{"formula": "TbSiAl", "sg": "P-6m2", "xc": "ML-r²SCAN", "intrinsic resistivity at 300 K [μΩ cm]": 20.8}